Machine-learning estimates, not calculations

## diamond-cubic Ge (Fd-3m), nearest-neighbour pair of the Sb_Ge substitutional defect and one Cl atom in an interstitial position
surrogate HSE06 results
remark: shallow levels aren't counted
ε(+1/0) − E_V: 0.41 eV

## 4H-SiC, N on the C sublattice in the first coordination shell of one Li atom in an interstitial position
ML-predicted HSE06 results
remark: shallow levels aren't counted
+2/0 level relative to the VBM: 2.28 eV

## tetragonal GeO2, calcium at a germanium site paired with a vacant germanium site
ML-HSE06 results
remark: shallow levels aren't counted
thermodynamic charge transition level (0/-1) from the valence band: 1.57 eV

## diamond, complex of a Be_C substitution and a Na interstitial
ML-estimated HSE06 results
remark: shallow levels aren't counted
ε(+1/0) − E_V: 0.56 eV